Estimated by a model fitted to DFT

[ML-predicted HSE06] alpha-Al2O3, Se occupying one O site next to the Be-on-Al substitution (remark: shallow levels aren't counted): thermodynamic +2/+1 level above the valence band = 1.3 eV
[ML-HSE06] zinc-blende InP, Ga on P's site next to Sn on In's site: binding energy (positive if they attract) (Ga_P(-2) + Sn_In(+1) → Ga_P–Sn_In(-1)) = 1 eV
[ML-HSE06] wurtzite AlN [P63mc], Y at a site normally held by Al paired with the Mn_i defect at nearest-neighbour distance (remark: shallow levels aren't counted): ε(+3/+2) above the valence band maximum = 0.71 eV
[estimated r2SCAN] zinc-blende ZnS, I_S–V_S pair in the +1 charge state: diffusion barrier = 2.71 eV
[surrogate HSE06] rhombohedral LaAlO3 [R-3c], Fe on the La sublattice immediately neighbouring Ca on the La sublattice: binding energy, neutral complex from neutral partners = 0.59 eV
[estimated HSE06] polar orthorhombic HfO2, S on O's site next to Y on Hf's site (remark: shallow levels aren't counted): location of ε(+3/+1) above the valence band edge = 1.6 eV
[surrogate HSE06] cubic Sc2O3 [Ia-3], phosphorus in place of one scandium atom next to substitutional zirconium on the scandium sublattice (remark: shallow levels aren't counted): -1/-3 level, VBM-referenced = 5.09 eV
[ML-predicted HSE06] wurtzite GaN, nearest-neighbour pair of a single Be atom replacing Ga and a single Te atom replacing N (remark: shallow levels aren't counted): (+1/0) level measured from the valence band maximum = 0.81 eV
[ML-estimated HSE06] zinc-blende ZnTe, La_Zn substitution next to an extra, interstitial nickel atom (remark: shallow levels aren't counted): +2/+1 level, VBM-referenced = 0.2 eV
[ML-estimated HSE06] zinc-blende GaSb, Li interstitial beside the Ga vacancy (remark: shallow levels aren't counted): E(0/-2) − E_VBM = 0.03 eV
[ML-HSE06] hexagonal La2O3, nearest-neighbour pair of one Co atom in an interstitial position and the C_O substitutional defect (remark: shallow levels aren't counted): E_C − ε(+1/0) = 2.07 eV
[estimated HSE06] cubic BN, C substituting for B in the first coordination shell of one P atom in place of a host B atom (remark: shallow levels aren't counted): ε(+1/-1) − E_V = 4.94 eV
[ML-predicted HSE06] diamond-cubic Ge [Fd-3m], C interstitial beside As substituting for Ge: neutral binding energy = 0.71 eV
[estimated HSE06] zinc-blende BAs, Ru interstitial in the +1 charge state: migration barrier = 2 eV
[ML-predicted HSE06] α-quartz SiO2, S_O-Si_O pair: binding energy associated with S_O(0) + Si_O(-2) → S_O–Si_O(-2) = 1.07 eV
[ML-estimated HSE06] 2H-WS2 [P63/mmc], one F atom in an interstitial position as a nearest neighbour of one In atom in place of a host W atom: E_B (neutral) = -0.28 eV
[estimated HSE06] bixbyite In2O3 [Ia-3], first-neighbour pair formed by substitutional Be on the In site and Ba substituting for In: binding energy (attraction positive) for Ba_In(0) + Be_In(+1) → Ba_In–Be_In(+1) = 1.63 eV
[estimated HSE06] bulk 2H-MoS2, empty S lattice site and an interstitial Li atom on neighbouring sites: complex binding energy, v_S(-2) + Li_i(+1) → v_S–Li_i(-1) = 1.3 eV
[estimated r2SCAN] tetragonal ZrO2, 0 state of interstitial Zn atoms: diffusion barrier = 1.31 eV
[ML-predicted HSE06] 3C-SiC, C_Si-Co_C complex (remark: shallow levels aren't counted): charge transition level (+1/0) below the conduction band minimum = 1.06 eV
[estimated r2SCAN] InGaZnO4, Pt atom at an interstitial site in charge state 0, ordered crystalline: long-range migration barrier = 1.29 eV
[estimated HSE06] zinc-blende GaP, Mg on the Ga sublattice immediately neighbouring a single Y atom replacing Ga: binding energy (positive if they attract) (Mg_Ga(-1) + Y_Ga(0) → Mg_Ga–Y_Ga(-1)) = 0 eV
[surrogate HSE06] hafnon, HfSiO4, Ba on Hf's site next to C on Hf's site: pair binding energy at total charge -1 = 1.77 eV
[ML-predicted HSE06] YF3 [Pnma], migration of interstitial As, orthorhombic, charge -1: migration barrier = 0.58 eV